- two-layer CdBr2O6 slab: ML-r2SCAN+rVV10 (remark: this method failed a lab check) interlayer separation energy 0.56 J/m2